compound; method; remark; result
Fm3̄m Al(110)/P2₁/c Ba₂Bi₂O₅(100) interface; ML-r2SCAN+rVV10; -; minimum interfacial distance 1.7 Å
Pm3̄n Nb₃Pt(111) deposited on Fm3̄m PbSe(110); ML-r2SCAN+rVV10 with HSE06 band edges; this method failed a lab check; p-type Schottky barrier height 0.4 eV